The following values are all machine-learning estimates of the named functional's results, rather than calculations or measurements. Some random noise has been added.

Question: For a complex of a Fe dopant on a Ge site and a Cu interstitial in zinc blende SiGe (long-range-ordered alloy), what is the binding energy (positive if they attract) (between neutral defects) in estimated HSE06 hybrid DFT? Answer: 2.1 eV.
For P substituting for Si at the interface between YGa6 and silicon(111) (remark: an idealized interface), estimated r2SCAN meta-GGA gives the segregation energy (dopant energy at the best interface site minus that inside the semiconductor) as -1.02 eV.
For the segregation energy of a single Zn interstitial at the gadolinium monosilicide/germanium(110) interface (remark: an idealized interface), estimated r2SCAN meta-GGA yields about -2.2 eV.
Density functional theory with estimated HSE06 hybrid DFT puts the total binding energy (neutral cluster relative to all its separate neutral parts, positive if bound) for the vacancy-dopant cluster Sn4V in silicon at about 3.2 eV.
Within the estimated r2SCAN meta-GGA approximation, the solute segregation energy (energy with the dopant at its preferred interface site less that with it in the semiconductor) for Al at an interstitial site at the boundary between silicon(001) and a film of amorphous Zn0.7Zr0.3O1.3 (remark: an idealized interface; a learned potential made the glass) takes the value about -4.9 eV.
Here the dopant segregation energy (best interface site relative to the semiconductor interior, negative if the interface is preferred) for Cl at an interstitial site at the silicon(111) face beneath a layer of ZrPt3 (remark: an idealized interface) is given by estimated r2SCAN meta-GGA as -2.56 eV.
Q: What is the estimated r2SCAN meta-GGA segregation energy for TaNi2Ga on silicon(110) with one N atom in an interstitial position at the interface (remark: an idealized interface)? A: -1.4 eV.
The entry for an antimony substitutional on oxygen neighboring a vanadium substitutional on aluminum in alpha-Al₂O₃ (#167) records the estimated HSE06 hybrid DFT binding energy (positive if they attract) (between neutral defects) as about 4.9 eV.
For a system consisting of PtCoO2(01-12) (delafossite structure) coated with silver(001), with 7.0e14 C atoms per square centimetre at the boundary (remark: not checked against measurements), the estimated r2SCAN meta-GGA relaxed adhesion energy (work per area to split the interface, minimized over which surface keeps the impurity) is 0.32 J m⁻².
Our estimated HSE06 hybrid DFT estimate of the interstitial trapping energy (energy before capture minus energy after, neutral charge states throughout) for Cr at an interstitial site trapped by a complex of one vacancy and three S on adjoining lattice sites in Ge is about 2.1 eV.
Note on a pair made of ruthenium substituting for cadmium and bismuth substituting for tellurium in zinc-blende CdTe: E_b (positive means attraction) for neutral defects with estimated HSE06 hybrid DFT is 1.62 eV.
The entry for one S atom in an interstitial position at the buried interface of Sr5Ge3 (relaxed from COD 8101451)-covered germanium(110) (remark: an idealized interface) records the estimated r2SCAN meta-GGA segregation energy per dopant atom as -4.33 eV.
Property: capture energy (drop in energy on adding one neutral interstitial to the neutral cluster); system: the complex formed when one Mo atom in an interstitial position joins the vacancy-dopant cluster B3V in diamond cubic silicon; estimated HSE06 hybrid DFT value: 3.7 eV.
For a system consisting of a vacancy of O next to interstitial Ru in Cu2O (Pn-3m), the estimated HSE06 hybrid DFT pairing energy for neutral pair from neutral constituents (positive means attraction) is 1.8 eV.
The entry for nickel monoaluminide (110)/nickel disilicide (110) (fluorite structure) with Cl at 0.39 monolayer coverage between film and substrate (remark: this method has passed no lab check, and failed one on pairs that react) records the estimated r2SCAN+rVV10 relaxed separation work (lower of the values for leaving the impurity on the film or on the substrate) as 0.5 J m⁻².
Note on a single Be atom replacing Si in the interfacial region of amorphous Hf0.7Al0.3O1.59N0.18/SiGe(001) (remark: an idealized interface; a learned potential made the glass): segregation energy (minimum dopant energy over interface sites minus its energy within the semiconductor) with estimated r2SCAN meta-GGA is -0.82 eV.
The estimated HSE06 hybrid DFT value of the interstitial trapping energy (energy before capture minus energy after, neutral charge states throughout) for the defect in Si made by adding an interstitial Li atom to the vacancy-dopant cluster Al3V is 0.7 eV.
